ML estimates for possibly hypothetical materials

We ran ML-r²SCAN on a-Al2O3 with a crystalline OsAgN2 overlayer (remark: a learned potential made the glass; this method failed a lab check) and found that its effective work function is 4.43 eV.